# Approximate values from a learned model for materials that may not exist

[ML-r2SCAN+U] triclinic SrCa7Mn6Al2O20 [P1]: electron density of states mass = 1.53 m_e